ML-r2SCAN+rVV10 gives amorphous Sb43Se21S36 (remark: a learned potential made the glass) a formation energy of -0.18 eV/atom.
ML-r2SCAN gives Ca4Ga2Al (space group R-3m) a shear modulus of 21.8 GPa.
ML-r2SCAN+rVV10 predicts that a-As$_{0.21}$Sb$_{0.34}$Se$_{0.45}$ (remark: a learned potential made the glass) has a formation energy of -0.08 eV/atom.
an ML model of the study of adsorption in HSE06+D4 (starting from r2SCAN's structures) gives a (116)-oriented surface of MnRhAl$_2$ (space group I4/mmm, no. 139) an adsorption energy of F by HSE06+D4 of -1.52 eV.
ML-r2SCAN+rVV10 predicts that K4EuP2S8 (space group Ibam) (remark: without LO-TO splitting) has a highest zone-center phonon frequency of 583 cm⁻¹.
ML-r2SCAN gives WRu on a ZrO$_2$ substrate (remark: a learned potential made the glass; this method failed a lab check) an effective work function of 4.21 eV.
ML-HSE06 with spin-orbit coupling gives TlCoNbSe$_3$ (space group C2, no. 5) a predicted band gap of 0.95 eV.
ML-r2SCAN gives LiSn$_6$Ru$_2$Pb$_3$ (space group I$\bar{4}$, no. 82) a resistivity at 300 K of 137 μΩ cm.
ML-r2SCAN predicts that GdCo4Au (space group F-43m) has a formation energy of -0.11 eV per atom.
ML-HSE06 gives BaCaPt$_2$O$_6$ (space group Fm$\bar{3}$m, no. 225) a formation energy of -1.46 eV per atom.
ML-r2SCAN+rVV10 predicts that BeIn$_2$Br$_4$ (space group P2$_1$/m, no. 11) has a mean electron effective mass of 0.55 electron masses.
ML-r2SCAN+rVV10 predicts that SrY$_2$O$_4$ (100) grown on PbBr$_2$ (001) (remark: this method failed a lab check) has a work of separation of 0.75 J/m².
ML-r2SCAN+rVV10 with HSE06 band edges predicts that Pnma PbBr2(001) on Pnma Sr2Ge(100) has a valence offset (film less substrate) of -2.97 eV.
ML-r2SCAN+U predicts that Ho$_8$Cu$_9$WO$_{22}$ (space group Imm2, no. 44) has a formation energy of -2.49 eV per atom.
ML-r2SCAN+rVV10 predicts that MgZnTeS (space group P3m1, no. 156) (calculated at 300 K) has an isotopically pure lattice thermal conductivity of 14.2 W/(m K).
ML-r2SCAN+rVV10 gives Sc$_2$SnP (space group Cmcm, no. 63) a predicted band gap of 0.00 eV.
ML-r2SCAN gives Er$_3$FeC$_4$ (space group Immm, no. 71) a bulk modulus of 149 GPa.
ML-r2SCAN+rVV10 gives a (0001)-oriented surface of PdAg (space group P6$_3$/mmc, no. 194) a surface energy of 1.57 J/m².
ML-r2SCAN, quasi-harmonic to first order gives Ho$_3$Zr$_2$BO$_{10}$ (space group Cmm2, no. 35) a mean linear thermal expansion at 300 K by r2SCAN of 6.2 10⁻⁶/K.
ML-r2SCAN+rVV10 predicts that Ar (111) grown on Si$_2$CN$_4$ (100) (remark: this method failed a lab check) has a work of separation of 0.12 J/m².
ML-HSE06+SOC gives CdS$_{0.4375}$Se$_{0.5625}$/InAs$_{0.8125}$Sb$_{0.1875}$, (110) orientation, at the in-plane lattice constant of InAs (remark: this method failed a lab check) an electron barrier from the first layer into the second of -0.21 eV.
ML-r2SCAN+U gives KCrF4 (space group C2/c) a formation energy of -3.12 eV per atom.
ML-r2SCANh predicts that Gd$_{24}$Ga$_7$BO$_{48}$ (space group Cm, no. 8) has a formation energy of -3.38 eV per atom.
ML-HSE06 gives La$_2$S$_3$ (space group R$\bar{3}$, no. 148) an electronic permittivity of 5.28.
ML-r2SCAN gives the a-SiO$_2$/a-HfO$_2$ interface with Nb–Zr oxide interlayer (cation ratio 75:25) (remark: a learned potential made the glass; this method failed a lab check; the HfO2 is largely crystalline) a threshold shift of -0.163 V.
ML-G0W0 with spin-orbit coupling predicts that Ni(IO$_3$)$_2$ (space group P3, no. 143) has a predicted band gap of 4.15 eV.
ML-HSE06+D3 gives Na$_2$HfCl$_6$ (space group R$\bar{3}$, no. 148) a predicted band gap of 5.57 eV.
ML-r2SCAN with HSE06 band edges predicts that a vacant phosphorus site in Fe6NdP4N9 (space group No. 1) (remark: further charges may be stable; 4f levels left out) has a transition level above valence band (+1/0) of 0.85 eV.
an ML model of a learned potential gives amorphous Si95Sr5 oxynitride with 28% N a density of 2.61 g/cm³.
ML-r2SCAN+rVV10 with HSE06 band edges predicts that monolayer BiOBr on a Ta$_2$Se electrode (remark: this method failed a lab check) has an electron barrier of -0.41 eV.
ML-r2SCAN+rVV10 with HSE06 band edges predicts that a Co$_{Te}$ center in GaTe (space group P6$_3$/mmc, no. 194) (in the growth limit that most favours this defect) (remark: further charges may be stable) has a formation energy with Fermi level in mid gap of 2.12 eV.
ML-r2SCAN+rVV10 predicts that amorphous Al39Lu33Ta28 oxide (remark: a learned potential made the glass) has a Young's modulus of 119 GPa.